Estimated by a model fitted to DFT

At the surrogate r2SCAN+rVV10 level, a LaCu2(10-11)/ThRh3(100) junction shows a work of separation of 3.93 J/m². According to surrogate r2SCAN+rVV10, a MnIr(110)/Ni2Si(101) junction has a work of separation of 4.32 J/m². According to surrogate r2SCAN+rVV10, an orthorhombic CsPbBr3(010)/orthorhombic SrZrO3(010) junction has a work of separation of 0.97 J/m². According to surrogate r2SCAN+rVV10, Cmcm YGe3(001) on I4/mmm In(101) has a work of separation of 1.22 J/m². According to surrogate r2SCAN+rVV10, a fcc Co(111)/InN(0001)B junction (remark: this method failed a lab check: work of separation) has a work of separation of 3.23 J/m². According to surrogate r2SCAN+rVV10, I4/mmm ZrAl3(001) on R-3m Ba2NF(10-14) (remark: this method failed a lab check: work of separation) has a work of separation of 1.58 J/m². At the surrogate r2SCAN+rVV10 level, a ZrNi3(0001)/FePd(101) junction shows a work of separation of 4 J/m². According to surrogate r2SCAN+rVV10, a TaB(010)/ZnV2O6(201) junction (remark: this method failed a lab check: work of separation) has a work of separation of 3.59 J/m².